Estimates, from a fitted model

Columns: ML-estimated ionisation energy [electronvolts]; ML-estimated bulk modulus [GPa]; ML-estimated α_L [ppm/°C]; ML-estimated band gap E_g [eV]
Na<sub>4</sub>ZnP<sub>2</sub>: 3.82 26.8 26.4 1.67
Ta<sub>3</sub>F<sub>7</sub>: 5.10 84 11.6 1.58
RbPtBr3: 6.38 15.2 36.0 1.99
BaMnSeF: 4.41 53 15.5 2.12
TaCoS3: 5.86 51 12.9 0.37